monoclinic K₂LaAg(BO₃)₂ (P2₁/c) by ML-r2SCAN -> conduction-band effective mass 0.75 m₀
triclinic CsB₉H₁₄ (P1̄) by ML-r2SCAN -> conduction-band effective mass 2.65 m₀